Estimates only: a machine-learned model predicted what each named method would give, and no value below is a calculation or measurement. Some random noise has been added.

Entry for a film of In(101) on V-ended aluminium diboride-type VB2(0001) with H at an areal density of 5.8 nm^-2 at the interface (remark: not checked against measurements): ML-r2SCAN film-substrate work of separation (including relaxation, with the impurity remaining on the surface where it is more stable) = about 2.1 J/m2.
The predicted neutral binding energy (referenced to the two isolated neutral defects, positive if pairing is favoured) for Br occupying one Ge site next to the Ge vacancy in SiGe, ordered as zinc blende (the real alloy is random), using ML-HSE06, is about 2.5 eV.
Q: What is the ML-HSE06 binding energy (drop in energy from two distant neutral defects to one neutral pair) for a defect pair in GaN (P63mc) with Li at an interstitial site next to a single Na atom replacing Ga? A: about 3.6 eV.
With the ML-r2SCAN functional, the minimum segregation energy (interface minus semiconductor interior, at the most favourable site) for C substituting for Si at the interface of Si(111) with an overlayer of Pd5In3 (remark: an idealized interface) works out to about -0.7 eV.
The defect binding energy (pair and separate parts all uncharged, positive means bound) that ML-HSE06 assigns to substitutional La next to La on the Si sublattice in silicon is 1.93 eV.
For K2NiF4-type Sr2TiO4(001) coated with Rh(111), with 9.3e14 B atoms per square centimetre at the boundary (remark: not checked against measurements), we find the ML-r2SCAN relaxed work of separation (impurity left on the energetically preferred surface) to be 2.68 J/m².
